A fitted model's guesses for known or invented materials (not simulated directly)

ML-r2SCAN, quasi-harmonic to first order run on Sr₃HfSnB₂O₉ in P1̄ finished: mean linear thermal expansion coefficient at 300 K from r2SCAN = 9.0 ppm/K